Machine-learning estimates, not calculations

P4/mmm TiAl(101) on Pmmn RuB2(001) was studied in surrogate r2SCAN+rVV10, where its work of separation equals 4.6 J/m². Sb2Te3(0001) [R-3m]/AlNbO4(001) [C2/m] was studied in surrogate r2SCAN+rVV10, where its work of separation equals 0.3 J/m². Within surrogate r2SCAN+rVV10, Pmmn RuB2(110) on P63/mmc Ti2AlN(0001) is found to have a work of separation of 5.4 J/m². Ag2F(10-10) [P-3m1]/MoO2(100) [P4_2/mnm] was studied in surrogate r2SCAN+rVV10, where its work of separation equals 0.8 J/m². Ta2B(101) [I4/mcm]/Cu(111) [Fm-3m] was studied in surrogate r2SCAN+rVV10, where its work of separation equals 3.7 J/m². Within surrogate r2SCAN+rVV10, In(110) [I4/mmm]/Nb2Se3(10-1) [P2_1/m] is found to have a work of separation of 0.7 J/m². Within surrogate r2SCAN+rVV10, Ca2PI(0001) [R-3m]/AgAlTe2(101) [I-42d] is found to have a work of separation of 0.2 J/m². GdTaO4(001) [P2/c]/CaO(100) [Fm-3m] was studied in surrogate r2SCAN+rVV10, where its work of separation equals 1 J/m². Within surrogate r2SCAN+rVV10, MoC(10-10) [P-6m2]/Ca3WO6(001) [P2_1/c] (remark: this method failed a lab check: work of separation) is found to have a work of separation of 1.7 J/m². Within surrogate r2SCAN+rVV10, ZrNi3(10-10) [P6_3/mmc]/LaCu2(10-11) [P6/mmm] is found to have a work of separation of 3.2 J/m². Within surrogate r2SCAN+rVV10, Mg(0001) [P6_3/mmc]/GdScO3(110) [Pnma] (remark: this method failed a lab check: work of separation) is found to have a work of separation of 1.1 J/m². Ni2B(101) [I4/mcm]/GeO2(10-11) [P3_121] was studied in surrogate r2SCAN+rVV10 (remark: this method failed a lab check: work of separation), where its work of separation equals 2.1 J/m². Within surrogate r2SCAN+rVV10, YRh2(110) [Fd-3m]/Zr5Te4(110) [I4/m] is found to have a work of separation of 2.2 J/m². Within surrogate r2SCAN+rVV10, P6222 NbGe2(0001) on I4/mmm In(101) is found to have a work of separation of 1.7 J/m². PdCoO2(0001) [R-3m]/Ho(10-10) [P6_3/mmc] was studied in surrogate r2SCAN+rVV10, where its work of separation equals 6 J/m². Within surrogate r2SCAN+rVV10, Pca21 HfO2(100) on P63/mmc BaAgSb(10-10) is found to have a work of separation of 0.6 J/m².